Estimates, from a fitted model

Columns: ML-estimated bulk modulus B [GPa]; ML-estimated Debye temperature [kelvins]; ML-estimated average atomic volume [Å³]
S3N (P-6m2) = 10 200 22
ScNbS4 = 50 310 21
H2GaC = 20 350 11.6
Gd6Cr5Cl2O20 = 100 350 15.0
NiSiF6 = 40 490 11.1
MgMnZn4Re2S13 = 56 280 21
EuMoO4 = 90 350 13.9
Li2HfMgBr8 = 18 170 27
Sr2AlH7 = 43 450 11.6
Ni3Mo2SO11 = 90 420 11.9
LiSe = 27 260 19.8
LiCrSe2 = 52 290 18.2
Ga0.9Fe0.1Sb = 58 260 27
MnCr3Br3O5 = 55 290 16.5
Er3Au4 = 100 190 21
Ir0.36Ru0.64 = 320 480 13.7
Sc2Ir2O7 = 220 450 10.9
W0.6Mo0.4O3 = 80 370 13.8
Er2SrAl2O7 = 180 580 11.1
trigonal LiMnTlF6 (P321, trigonal) = 37 250 13.3
CoB2 = 260 800 7.5
Ti3Te4 = 54 230 24
Mn5P4Ni4 = 140 420 12.0
La0.5Bi0.5Mn0.53Fe0.47O3.09 = 130 380 12.3